None of the values below was calculated or measured; each is a machine-learned estimate of what the named method would yield. Some random noise has been added.

Question: For As substituting for Ge at the amorphous PrYO3/Ge(001) interface (remark: an idealized interface; a learned potential made the glass), what is the segregation energy (energy change on moving the dopant from inside the semiconductor to its most stable interface site) in ML-r2SCAN? Answer: about -0.4 eV.
The bulk-to-interface transfer energy (dopant energy at the best interface site minus that in the semiconductor) for a single Co interstitial placed at the Mo (bcc)-on-Si(001) interface (remark: an idealized interface), according to ML-r2SCAN, is -2.4 eV.
For the Li interstitial where NiSi meets SiGe(110) (remark: an idealized interface), the dopant segregation energy (best interface site relative to the semiconductor interior, negative if the interface is preferred) at the ML-r2SCAN level of theory is about -0.8 eV.
For reference, the ML-r2SCAN segregation energy (final minus initial energy as the dopant leaves the semiconductor interior for the best interface site) for an interface between amorphous CaO and Si(001) containing substitutional Ga (remark: an idealized interface; a learned potential made the glass) is 0.0 eV.
The segregation energy (energy change on moving the dopant from inside the semiconductor to its most stable interface site) for Ge on the Si sublattice located at the Si(110)/PtTe2 boundary (remark: an idealized interface), according to ML-r2SCAN, is about 0.0 eV.
With ML-r2SCAN, the interface segregation energy for an interstitial vanadium atom at the plane of contact between Re2P (relaxed from COD 9009204) and Si(001) (remark: an idealized interface) is -1.70 eV.
Modelling the Hf2Ni (relaxed from COD 1524523)/Si(001) interface with one Cr atom in an interstitial position (remark: an idealized interface) with ML-r2SCAN, one finds that the segregation energy (negative when the best interface site is more stable than a site inside the semiconductor) is -3.1 eV.
For the segregation energy (dopant energy at the best interface site minus that inside the semiconductor) of substitutional Mg in the interfacial region of Fe (bcc)/Ge(110) (remark: an idealized interface), ML-r2SCAN yields -2.0 eV.
For As at a site normally held by Ge at an interface site in the TiCu2Al (relaxed from COD 1541231)/Ge(111) stack (remark: an idealized interface), the interface segregation energy (referenced to the dopant inside the semiconductor, negative if the best interface site attracts it) expected from ML-r2SCAN is about -1.1 eV.
